Machine-learning estimates, not calculations

Q: What does surrogate HSE06 give for Ru in interstitial configuration in the 0 charge state in WSe2 (bulk 2H)?
A: The energy barrier for diffusion (excluding formation) is 1.39 eV.

Q: What does ML-HSE06 give for Ag migration by the vacancy mechanism in MgO (Fm-3m) (rock-salt, on Mg's site, paired with a vacancy of Mg, charge -2)?
A: The migration barrier is 2.13 eV.